# Surrogate-model predictions for real and hypothetical materials

Task: estimate the ML-r2SCAN+rVV10 result for amorphous In40Si31Sn29 oxide (remark: a learned potential made the glass).
Answer: density 5.4 g/cm³

Q: What does ML-r2SCAN+rVV10 with HSE06 band edges give for the I4/mcm Co2B(211)/P-3m1 Ge2Sb2Te5(0001) contact (remark: this method failed a lab check)?
A: The electron barrier is 0.1 eV.

Q: What does ML-r2SCAN give for Ru2GaAlSi in I41/amd?
A: The predicted band gap is 0.0 eV.

Q: What does ML-r2SCAN give for the Ni host with Si solute at T = 700 K?
A: The free energy of segregation to grain boundaries is -0.4 eV.

Task: estimate the ML-r2SCAN on a learned potential's paths result for Zn hopping between interstitial positions in cubic Au2ZnO4 in Fd-3m (ion charge: 2, path: the easiest).
Answer: migration barrier 0.6 eV

Q: What does ML-r2SCAN give for a V_Ni^0 center in monoclinic PtNiTe4 in P2/m (Ni-rich)?
A: The defect formation energy is 1.5 eV.

Task: estimate the ML-HSE06 + SOC result for Si0.75Ge0.15625Sn0.09375/Si0.9375Ge0.0625, (001) orientation, at the in-plane lattice constant of GaAs (remark: this method failed a lab check).
Answer: electron barrier from the first layer into the second -0.3 eV

Task: estimate the ML-r2SCAN result for monoclinic Rb2Er2O7B2 in P2_1/c (at 300 K).
Answer: isotopically pure lattice thermal conductivity 1.8 W/(m K)

Task: estimate the ML-r2SCAN+U result for cubic Ti2Cr2O7 in Pm-3m.
Answer: shear modulus 99 GPa

Task: estimate the ML-r2SCAN with HSE06 band edges result for an O_i center in monoclinic HfMg2O4 in C2/m (remark: further charges may be stable).
Answer: transition level above valence band (0/-1) 2.4 eV

Task: estimate the ML-HSE06 result for a Mg_Cu center in monoclinic CdCu2GeSe3S in Cm (remark: further charges may be stable).
Answer: transition level above valence band (+1/0) 1.0 eV

Task: estimate the ML model of the study of a defect (r2SCAN, against HSE06's band edges) result for a K_i center in monoclinic AlBe2AgS4 in Pc (remark: further charges may be stable).
Answer: defect's formation energy in mid-gap, under the growth that favours it 4.8 eV

Task: estimate the ML-HSE06 result for monoclinic Mg2AcO4 in C2/c.
Answer: predicted band gap 4.4 eV

Task: estimate the ML-r2SCAN result for a (100)-oriented tetragonal HfNSi2 surface in P4/nmm.
Answer: surface energy 1.6 J/m²

Task: estimate the ML-r2SCAN result for a (013)-oriented orthorhombic ZnNiZr surface in Imma.
Answer: work function 3.9 eV

Task: estimate the ML-HSE06 result for tetragonal HgNi4Cd2MgS8 in I-42m.
Answer: electronic permittivity 6.5

Task: estimate the ML-r2SCAN+rVV10 result for the Sb(0001)/orthorhombic perovskite-type CaTiO3(100) interface (remark: this method failed a lab check).
Answer: work of separation 0.3 J/m²

Q: What does ML-r2SCAN give for the (01-12) surface of AgSn2(PO4)3 in R-3c (from the bulk band edges)?
A: The ionization potential is 7.9 eV.

Q: What does an ML model of the study of a defect (r2SCAN, against HSE06's band edges) give for a H_i center in monoclinic W3Sn2Mn3SrO18 in P2/c (remark: further charges may be stable)?
A: The defect's formation energy in mid-gap, under the growth that favours it is 0.1 eV.

Q: What does ML-r2SCAN give for orthorhombic NbYBa4O8 in Cmmm?
A: The mean lattice thermal conductivity with one isotope of each element at 300 K by the Boltzmann equation in r2SCAN is 2.5 W/(m K).

Task: estimate the ML-r2SCAN+rVV10 result for melt-quenched amorphous In0.82Zn0.1Mg0.08O1.41 (remark: a learned potential made the glass).
Answer: formation energy -1.8 eV/atom

Q: What does ML-r2SCAN with hybrid band edges give for amorphous Dy0.7Zr0.3O1.41N0.16 on monolayer WSe2 (remark: a learned potential made the glass; this method failed a lab check; 4f levels left out)?
A: The electron barrier is 2.5 eV.

Task: estimate the ML-r2SCAN result for a (212)-oriented monoclinic GaCr3N surface in P2/m.
Answer: surface energy 1.7 J/m²

Q: What does ML-r2SCAN+rVV10 give for a film of I4/mcm Ir3Si(110) on Pn-3m Ag2O(110) (remark: this method failed a lab check)?
A: The work of separation is 3.1 J/m².